Neural-network predictions for known or invented materials.

ML-DFT (r2SCAN) run on beryllium hydride (BeH₂) (Fm3̄m, cubic) finished: bulk modulus B_0 = 64 GPa
ML-DFT (r2SCAN) run on intermetallic Ta₃MoMn₈ (P3m1, trigonal) finished: formation energy from the elements = -0.05 eV atom⁻¹
ML-DFT (r2SCAN) run on CaFe3C (Pm-3m) finished: plasma frequency = 2.19 eV
ML-r²SCANh run on calcium manganese zinc phosphide CaMnZnP₂ (R3̄, rhombohedral) finished: total (electronic + ionic) dielectric constant = 15.7
ML-HSE06 with spin–orbit coupling run on InAs/In0.4375Al0.5625As on GaSb(001) (remark: this method failed a lab check) finished: band offset VBM(InAs) − VBM(In₀.₄₃₇₅Al₀.₅₆₂₅As) = 0.10 eV
ML-DFT (r2SCAN) run on Si₀.₇C₀.₃ glass (mass density 2.637 g cm⁻³) (remark: a learned potential made the glass) finished: ε_s = 17.5
ML-r²SCAN+rVV10 run on sodium thallium phosphide Na₂TlP (Fm3̄m, cubic) finished: m_e* = 0.163 mₑ
ML-r²SCAN+rVV10 run on gold titanium telluride Au₂TiTe₃ (C2/m, monoclinic), (201̄) surface finished: electron work function = 4.80 eV